The following values are all machine-learning estimates of the named functional's results, rather than calculations or measurements. Some random noise has been added.

[ML-predicted HSE06] The pairwise binding energy for the nearest-neighbour pair of the Au interstitial and one P atom in place of a host Y atom in bixbyite Y2O3 (remark: all defects neutral) is 5.1 eV.
With exchange and correlation described by ML-predicted HSE06, the total cluster binding energy for the vacancy-centred SeGe2V cluster in Si (remark: all defects neutral) is 4.1 eV.
The ML-predicted HSE06 total association energy (energy released when the vacancy and all dopants come together, all species neutral) for the NGa3V complex in germanium is 3.34 eV.
What does ML-predicted HSE06 give for the incremental binding energy (separate cluster and interstitial minus the combined complex, all neutral) of the defect in silicon made by adding the Pd_i defect to the Te3V complex? 1.4 eV.
Here the sequential binding energy (energy with which the preformed neutral cluster holds one further neutral interstitial) for germanium containing Mn at an interstitial site attached to a vacancy with three Be on neighbouring lattice sites is given by ML-predicted HSE06 as 2.2 eV.
According to ML-predicted HSE06, the binding energy (drop in energy from two distant neutral defects to one neutral pair) for substitutional Te on the Si site next to the Au_i defect in Si equals 1.1 eV.
ML-predicted r2SCAN predicts the bulk-to-interface segregation energy for substitutional As at the interface between Ni3Ge and Si(110) (remark: an idealized interface) to be -0.67 eV.
Going by ML-predicted HSE06, the neutral-pair binding energy for the nearest-neighbour pair of substitutional Cr on the W site and an added H atom on top of the layer in monolayer WS2 should be about 1.51 eV.
Using ML-predicted r2SCAN, we find that the segregation energy per atom (most stable interface position minus a position inside the semiconductor) for N substituting for Si at an interface site in the amorphous Y0.8Al0.2O1.5/Si(001) stack (remark: an idealized interface; a learned potential made the glass) is -2.3 eV.
The table lists the ML-predicted HSE06 neutral-state binding energy for an interstitial Ag atom as a nearest neighbour of one O atom in an interstitial position in rutile GeO2 as about 1.94 eV.
The pair binding energy (neutral charge states, negative if unbound) that ML-predicted HSE06 assigns to S occupying one C site and B at a site normally held by Si on neighbouring sites in 4H-SiC is 4.33 eV.
With the ML-predicted r2SCAN+rVV10 functional, the film-substrate work of separation (including relaxation, with the impurity remaining on the surface where it is more stable) for the Pt(111)/GeO2(101) (rutile structure) boundary decorated with P at a coverage of 0.15 ML (remark: this method failed a lab check: a work of adhesion's change between two substrates) works out to 0.85 J/m2.
Within the ML-predicted r2SCAN approximation, the interface segregation energy for FeGe on Ge(001) with Ni at an interstitial site at the interface (remark: an idealized interface) takes the value -1.4 eV.
The binding energy of the added interstitial for a single Se2V defect in Ge (Fd-3m) after capturing the Hf_i defect (remark: all defects neutral), according to ML-predicted HSE06, is 2.4 eV.
For a system consisting of a complex of the P_Si substitutional defect and one Pd atom in an interstitial position at nearest-neighbour separation in zircon, ZrSiO4, the ML-predicted HSE06 complex binding energy (sum of the two neutral formation energies minus that of the neutral pair) is 0.82 eV.
System: Rh(001) on monazite-type LaPO4(010) with 3.5e14 N atoms per square centimetre trapped beneath the film (remark: not checked against measurements); functional: ML-predicted r2SCAN; relaxed separation work (lower of the values for leaving the impurity on the film or on the substrate): 0.26 J/m2.
